Surrogate-model predictions

{"compound": "elemental silicon", "system": "F(Si)–In(Si)", "method": "surrogate HSE06", "remark": "shallow levels aren't counted", "transition level ε(+/0) measured from the VBM [eV]": 0.66}